Learned estimates of DFT results for real and hypothetical materials (not first-principles results).

Calculations on the Sn/Si<sub>0.78125</sub>Ge<sub>0.1875</sub>Sn<sub>0.03125</sub> interface, coherently strained to (001)-oriented Ge<sub>0.9</sub>Sn<sub>0.1</sub> with ML-HSE06 + spin-orbit coupling (remark: this method failed a lab check) yield a CBO (Si<sub>0.78125</sub>Ge<sub>0.1875</sub>Sn<sub>0.03125</sub> − Sn) of -0.64 eV.
Calculations on the InGaP (In content 50%)/In<sub>0.5625</sub>Ga<sub>0.4375</sub>As<sub>0.3125</sub>P<sub>0.6875</sub> interface, coherently strained to (001)-oriented In<sub>0.4375</sub>Al<sub>0.5625</sub>As<sub>0.4375</sub>P<sub>0.5625</sub> with ML-HSE06 + spin-orbit coupling (remark: this method failed a lab check) yield a CBO (In<sub>0.5625</sub>Ga<sub>0.4375</sub>As<sub>0.3125</sub>P<sub>0.6875</sub> − In<sub>0.5</sub>Ga<sub>0.5</sub>P) of -0.22 eV.
Calculations on the GaAsSb (Sb content 62.5%)/Al<sub>0.125</sub>Ga<sub>0.875</sub>As<sub>0.625</sub>Sb<sub>0.375</sub> interface, coherently strained to (001)-oriented Zn<sub>0.125</sub>Cd<sub>0.875</sub>Se with ML-HSE06 + spin-orbit coupling (remark: this method failed a lab check) yield a CBO (Al<sub>0.125</sub>Ga<sub>0.875</sub>As<sub>0.625</sub>Sb<sub>0.375</sub> − GaAs<sub>0.375</sub>Sb<sub>0.625</sub>) of -0.03 eV.
Calculations on the SiGe (Ge content 96.875%)/HgZnS (Hg content 50%) interface, coherently strained to (001)-oriented Si<sub>0.75</sub>Ge<sub>0.25</sub> with ML-HSE06 + spin-orbit coupling (remark: this method failed a lab check) yield a CBO (Hg<sub>0.5</sub>Zn<sub>0.5</sub>S − Si<sub>0.03125</sub>Ge<sub>0.96875</sub>) of -0.71 eV.
Calculations on In0.4375Al0.1875Ga0.375P/In0.3125Ga0.6875As0.5P0.5 on GaAs(001) with ML-HSE06 + spin-orbit coupling (remark: this method failed a lab check) yield a CBO (In<sub>0.3125</sub>Ga<sub>0.6875</sub>As<sub>0.5</sub>P<sub>0.5</sub> − In<sub>0.4375</sub>Al<sub>0.1875</sub>Ga<sub>0.375</sub>P) of -0.30 eV.
Calculations on the Si<sub>0.75</sub>Ge<sub>0.1875</sub>Sn<sub>0.0625</sub>/SiGe (Ge content 12.5%) interface, coherently strained to (001)-oriented Si<sub>0.5</sub>Ge<sub>0.5</sub> with ML-HSE06 + spin-orbit coupling (remark: this method failed a lab check) yield a CBO (Si<sub>0.875</sub>Ge<sub>0.125</sub> − Si<sub>0.75</sub>Ge<sub>0.1875</sub>Sn<sub>0.0625</sub>) of -0.20 eV.
With ML-HSE06 + spin-orbit coupling, we obtain for the InAlN (In content 31.25%)/AlGaN (Al content 75%) interface, coherently strained to (0001)-oriented GaN (remark: this method failed a lab check) a CBO (Al<sub>0.75</sub>Ga<sub>0.25</sub>N − In<sub>0.3125</sub>Al<sub>0.6875</sub>N) of 1.16 eV.
Calculations on the In<sub>0.375</sub>Ga<sub>0.625</sub>As<sub>0.875</sub>Sb<sub>0.125</sub>/In<sub>0.9375</sub>Al<sub>0.0625</sub>As<sub>0.9375</sub>Sb<sub>0.0625</sub> interface, coherently strained to (001)-oriented In<sub>0.75</sub>Al<sub>0.25</sub>As with ML-HSE06 + spin-orbit coupling (remark: this method failed a lab check) yield a CBO (In<sub>0.9375</sub>Al<sub>0.0625</sub>As<sub>0.9375</sub>Sb<sub>0.0625</sub> − In<sub>0.375</sub>Ga<sub>0.625</sub>As<sub>0.875</sub>Sb<sub>0.125</sub>) of -0.07 eV.